ML estimates for materials that may not exist:

Formula, Symmetry, Functional, Debye temperature θD from the average phonon frequency [K]
BaBe(PO4)F, "Cc, no. 9", ML-DFT (r2SCAN), 912